Crystal	Space group	Theory	−ε′/ε″ (633 nm)
Cu2 La3 Ni1	P-3m1, no. 164	ML-r2SCAN	0.04
Ga2 Mg3 Zn2	Cmmm, no. 65	ML-r2SCAN	0.89